Estimates for ideal, clean interfaces

1. hexagonal Ru(10-10) with a hexagonal NiAs(10-10) overlayer: surrogate r²SCAN+rVV10 work of separation 3.3 J/m²
2. orthorhombic TcP3(100) with a rhombohedral LaCuO2(01-12) overlayer: surrogate r²SCAN+rVV10 work of separation 0.9 J/m²
3. FeB-type TiB(001) with a tetragonal SrNb4O6(001) overlayer: surrogate r²SCAN+rVV10 work of separation 2.9 J/m²
4. orthorhombic Ag3AsS4(110) with a monoclinic Ta2Se3(10-1) overlayer: surrogate r²SCAN+rVV10 (remark: this method failed a lab check: work of separation) work of separation 0.5 J/m²
5. Fm-3m Ir(110) on P213 RuSi(110): surrogate r²SCAN+rVV10 (remark: this method failed a lab check: work of separation) work of separation 5 J/m²
6. tetragonal AlInP2(100) [zincblende (110)] with a cubic CaO(100) overlayer: surrogate r²SCAN+rVV10 work of separation 0.8 J/m²
7. trigonal Ti6O(0001) with an α-Ti3SiC2(0001) overlayer: surrogate r²SCAN+rVV10 work of separation 5.6 J/m²
8. α-GaGeTe(0001) with a B2 HoHg(100) overlayer: surrogate r²SCAN+rVV10 (remark: this method failed a lab check: work of separation) work of separation 1.7 J/m²
9. hexagonal WSe2(0001) with a tetragonal TaO2(110) overlayer: surrogate r²SCAN+rVV10 (remark: this method failed a lab check: work of separation) work of separation 0.3 J/m²
10. Pnma IrSi(010) on R-3 SbI3(0001): surrogate r²SCAN+rVV10 (remark: this method failed a lab check: work of separation) work of separation 0.6 J/m²
11. cubic LaZn(100) with a cubic La(111) overlayer: surrogate r²SCAN+rVV10 work of separation 2 J/m²
12. cubic RbF(100) with a cubic LaRh2(100) overlayer: surrogate r²SCAN+rVV10 (remark: this method failed a lab check: work of separation) work of separation 0.6 J/m²
13. P63/mmc Zn(10-10) on Pnma Pt3Ge2(100): surrogate r²SCAN+rVV10 work of separation 2.6 J/m²
14. tetragonal Sm2O2Te(101) with a tetragonal NbP(001) overlayer: surrogate r²SCAN+rVV10 (remark: this method failed a lab check: work of separation) work of separation 2 J/m²
15. P6/mmm TaB2(0001) on P-3m1 MgO2H2(0001): surrogate r²SCAN+rVV10 (remark: this method failed a lab check: work of separation) work of separation 0.5 J/m²
16. orthorhombic Ag2BaSnSe4(010) with a γ-Ni(111) overlayer: surrogate r²SCAN+rVV10 (remark: this method failed a lab check: work of separation) work of separation 1.7 J/m²
17. Ir(111) on top of KCl(110): surrogate r²SCAN+rVV10 (remark: this method failed a lab check: a work of adhesion's change between two substrates) work of separation 0.5 J/m²
18. orthorhombic CaZrO3(100) with a tetragonal Li2CN2(101) overlayer: surrogate r²SCAN+rVV10 work of separation 0.8 J/m²
19. cubic Co3O4(111) with an orthorhombic LaFeO3(110) overlayer: surrogate r²SCAN+rVV10 work of separation 1.7 J/m²
20. monoclinic ZrSe3(101) with a TiSi2(111) (Fddd) overlayer: surrogate r²SCAN+rVV10 (remark: this method failed a lab check: work of separation) work of separation 0.9 J/m²
21. hexagonal Ru(0001) with a tetragonal CuAu(101) overlayer: surrogate r²SCAN+rVV10 work of separation 3.4 J/m²
22. Ca(001) on Zr-ended SrZrO3(010) (orthorhombic perovskite structure): surrogate r²SCAN+rVV10 (remark: this method failed a lab check: a work of adhesion's change between two substrates) work of separation 1.1 J/m²
23. Pbam Y4C5(010) on P-421c Pd4Se(100): surrogate r²SCAN+rVV10 work of separation 3.4 J/m²
24. hexagonal CdS(10-10) with a face-centered cubic Ac(111) overlayer: surrogate r²SCAN+rVV10 (remark: this method failed a lab check: work of separation) work of separation 1.6 J/m²